Estimated by a model fitted to DFT

Compound; Symmetry; System; Method; Migration barrier [eV]
tetragonal SnO; -; migration of the I_O–v_O pair, charge state +3; ML-estimated r²SCAN; 1.79
TiO2; I41/amd; As migration by the interstitial mechanism, anatase, charge +3; surrogate r²SCAN; 1.44
zinc blende CdTe; -; migration of the Ti_Cd–v_Cd pair, charge state 0; estimated HSE06; 1.45
diamond-cubic Si; -; Pd interstitial migration, charge state +2; ML-predicted r²SCAN; 0.66